Properties predicted by machine learning for known or invented materials (not calculations).

[ML-r2SCAN] Rh2VIn in P4/mmm: bulk modulus = 190 GPa